Crystal & Symmetry & Theory & Unsigned degree of spin polarisation at E$_{F}$ [%] \\
\hline
Sc-Mo-Ga compound ScMo$_{2}$Ga$_{4}$ & I4/mmm, tetragonal & ML-r2SCAN & 2.7 \\